ReW3Si8 [P4/mmm, tetragonal] was studied in ML-r²SCAN, where its spin polarisation of current equals -4 %. Zr3CuBe5 [P-62m] was studied in ML-r²SCAN, where its spin polarisation of current equals 2 %.